Estimates for ideal, clean interfaces

surrogate r2SCAN+rVV10 run on Pbam Y4C5(100) on Fm-3m Pd(111) finished: work of separation (WoS) = 2.76 J/m2
surrogate r2SCAN+rVV10 run on PdCoO2(01−11) (delafossite type)–Sn(100) interface (remark: this method has passed no lab check, and failed one on pairs that react) finished: interfacial cleavage energy = 1.99 J/m2
surrogate r2SCAN+rVV10 run on Lu(0001)/SrF2(111) stack (remark: this method failed a lab check: work of separation) finished: work of separation (WoS) = 0.86 J/m2
surrogate r2SCAN+rVV10 run on R-3m HgIn(01-12) on P-3m1 CaMg2As2(0001) (remark: this method failed a lab check: work of separation) finished: work of separation (WoS) = 0.83 J/m2
surrogate r2SCAN+rVV10 run on Ti2GaC(0001)/Ti3AlC2(0001) stack finished: work of separation (WoS) = 4.86 J/m2
surrogate r2SCAN+rVV10 run on TiIr3(110)/Ti(0001) stack finished: work of separation (WoS) = 6.26 J/m2
surrogate r2SCAN+rVV10 run on I4/mmm Pt2Si(101) on Pbca HfO2(010) (remark: this method failed a lab check: work of separation) finished: work of separation (WoS) = 1.26 J/m2
surrogate r2SCAN+rVV10 run on Sb2Te(0001)/RbTbSe2(0001) stack (remark: this method failed a lab check: work of separation) finished: work of separation (WoS) = 0.29 J/m2
surrogate r2SCAN+rVV10 run on ZrPtGe(100)/ZrTe3(10-1) stack finished: work of separation (WoS) = 3.03 J/m2
surrogate r2SCAN+rVV10 run on Nb5Si3(100)/tetragonal MoO2(001) stack finished: work of separation (WoS) = 3.06 J/m2
surrogate r2SCAN+rVV10 run on VRh3(100)/PdCu3(100) stack finished: work of separation (WoS) = 5.07 J/m2
surrogate r2SCAN+rVV10 run on Cs(110)/MgB2(10-10) stack finished: work of separation (WoS) = 0.86 J/m2
surrogate r2SCAN+rVV10 run on Nb2C(01−12) (anti-CdI2 type)–Au(111) interface (remark: this method has passed no lab check, and failed one on pairs that react) finished: interfacial cleavage energy = 3.27 J/m2
surrogate r2SCAN+rVV10 run on Ta5Si3(101)/TiRe(110) stack finished: work of separation (WoS) = 4.78 J/m2
surrogate r2SCAN+rVV10 run on P4/mmm CoPt(100) on Imma BaAg2(121) finished: work of separation (WoS) = 2.42 J/m2
surrogate r2SCAN+rVV10 run on Fm-3m LaBi(100) on Fd-3m Si(111) (remark: this method failed a lab check: work of separation) finished: work of separation (WoS) = 1.74 J/m2
surrogate r2SCAN+rVV10 run on TbZn(100)/TaTe2(20-1) stack finished: work of separation (WoS) = 1.98 J/m2
surrogate r2SCAN+rVV10 run on Hf(0001)/ZnSnF6(01-12) stack (remark: this method failed a lab check: work of separation) finished: work of separation (WoS) = 4.02 J/m2
surrogate r2SCAN+rVV10 run on Na2Te(110)/NaMgAs(001) stack finished: work of separation (WoS) = 0.32 J/m2
surrogate r2SCAN+rVV10 run on RuAl(100)/Fe3C(010) stack finished: work of separation (WoS) = 5.4 J/m2
surrogate r2SCAN+rVV10 run on HfRu(110)/Hf(10-10) stack finished: work of separation (WoS) = 3.9 J/m2
surrogate r2SCAN+rVV10 run on W5Si3(110)/TaGe2(10-10) stack finished: work of separation (WoS) = 3.63 J/m2
surrogate r2SCAN+rVV10 run on Pnma HfSi(110) on P42/n Zr3Si(110) finished: work of separation (WoS) = 3.56 J/m2
surrogate r2SCAN+rVV10 run on MgB2(10−11) (aluminium diboride type)–Rh(111) interface (remark: this method has passed no lab check, and failed one on pairs that react) finished: interfacial cleavage energy = 4.2 J/m2